Estimated by a model fitted to DFT

I4/mmm In(001) on Fm-3m Co2MnGa(100) / ML-estimated r2SCAN+rVV10 / ideal work of separation (W_sep) 2.74 J m-2
CoB(001)/GdAlO3(110) / ML-estimated r2SCAN+rVV10 (remark: this method failed a lab check: work of separation) / ideal work of separation (W_sep) 1.89 J m-2
HoMg(100)/V8N(110) / ML-estimated r2SCAN+rVV10 / ideal work of separation (W_sep) 3.23 J m-2
ZrGe2(010)/Ir2Si(001) / ML-estimated r2SCAN+rVV10 / ideal work of separation (W_sep) 3.52 J m-2
TaSe3(10-2)/Y2C3(110) / ML-estimated r2SCAN+rVV10 / ideal work of separation (W_sep) 1.99 J m-2
Au(110)/Ba3SnO(100) / ML-estimated r2SCAN+rVV10 / ideal work of separation (W_sep) 1.95 J m-2
Pnma SrNbO3(100) on Pnma LaGaO3(100) / ML-estimated r2SCAN+rVV10 (remark: this method failed a lab check: work of separation) / ideal work of separation (W_sep) 3.07 J m-2
Mo3Si(111)/Zr3Al3C5(0001) / ML-estimated r2SCAN+rVV10 / ideal work of separation (W_sep) 3.64 J m-2
TaP(101)/Au(110) / ML-estimated r2SCAN+rVV10 / ideal work of separation (W_sep) 2.68 J m-2
I-42m Cu2HgSiTe4(001) on Fm-3m LiH(100) / ML-estimated r2SCAN+rVV10 / ideal work of separation (W_sep) 0.52 J m-2
R-3c LaCuO3(01-12) on Fm-3m Pd(110) / ML-estimated r2SCAN+rVV10 / ideal work of separation (W_sep) 2.55 J m-2
Ti2N(110)/AlInN2(110) [wurtzite (10-10)] / ML-estimated r2SCAN+rVV10 (remark: this method failed a lab check: work of separation) / ideal work of separation (W_sep) 3.05 J m-2